crystal; method; remark; Schottky barrier to the conduction band [eV]
ErS in contact with diamond (111); ML-r²SCAN with HSE06 band edges; "this method failed a lab check; 4f levels left out"; 4.31